Estimated by a model fitted to DFT

According to ML-predicted r2SCAN+rVV10, a tetragonal NbP (101)/monoclinic As₂Te₃ (100) stack (remark: this method failed a lab check: work of separation) has a work of separation per unit area of 0.83 J m-2. According to ML-predicted r2SCAN+rVV10, P4/mmm NbIr(110) on P63/mmc TaS2(0001) has a work of separation per unit area of 2.64 J m-2. According to ML-predicted r2SCAN+rVV10, a hexagonal YB₂ (11-20)/cubic CdS (100) stack (remark: this method failed a lab check: work of separation) has a work of separation per unit area of 1.86 J m-2. At the ML-predicted r2SCAN+rVV10 level, a hexagonal Hf₅Ge₃ (0001)/trigonal Ge₂As₂Te₅ (0001) stack (remark: this method failed a lab check: work of separation) shows a work of separation per unit area of 2.55 J m-2. At the ML-predicted r2SCAN+rVV10 level, P21212 Pd7Se4(110) on Cmcm Y3Ge4(001) shows a work of separation per unit area of 2.84 J m-2. According to ML-predicted r2SCAN+rVV10, a CrB-type NiB (110)/hexagonal ScTe (10-10) stack has a work of separation per unit area of 1.67 J m-2. At the ML-predicted r2SCAN+rVV10 level, a hexagonal Be (0001)/ε-GaSe (0001) stack (remark: this method failed a lab check: work of separation) shows a work of separation per unit area of 0.34 J m-2. According to ML-predicted r2SCAN+rVV10, an orthorhombic LaRh (010)/orthorhombic Nb₅B₆ (010) stack has a work of separation per unit area of 2.76 J m-2. At the ML-predicted r2SCAN+rVV10 level, an orthorhombic LaFeO₃ (100)/tetragonal AlInP₂ (001) [zincblende (100)] stack shows a work of separation per unit area of 0.92 J m-2. At the ML-predicted r2SCAN+rVV10 level, CuAu(101) on Ti-ended Ti2AlC(0001) (211 MAX structure) (remark: this method has passed no lab check, and failed one on pairs that react) shows an interface separation energy of 4.03 J m-2. According to ML-predicted r2SCAN+rVV10, a cubic HfW₂ (110)/rutile RuO₂ (100) stack has a work of separation per unit area of 6.23 J m-2. According to ML-predicted r2SCAN+rVV10, a L21 Co₂MnSn (100)/cubic SrF₂ (111) stack (remark: this method failed a lab check: work of separation) has a work of separation per unit area of 0.84 J m-2. At the ML-predicted r2SCAN+rVV10 level, a hexagonal Hf (0001)/tetragonal HfH₂ (112) stack shows a work of separation per unit area of 3.04 J m-2. According to ML-predicted r2SCAN+rVV10, P4/mbm Mo3B2(100) on Cmcm VB(010) has a work of separation per unit area of 6.76 J m-2. At the ML-predicted r2SCAN+rVV10 level, CaSnO₃ (001) covered by RuAl (110) (remark: this method failed a lab check: a work of adhesion's change between two substrates) shows an interface separation energy of 2.22 J m-2. According to ML-predicted r2SCAN+rVV10, a cubic LaMg (110)/rhombohedral NaTmS₂ (10-14) stack (remark: this method failed a lab check: work of separation) has a work of separation per unit area of 1.28 J m-2.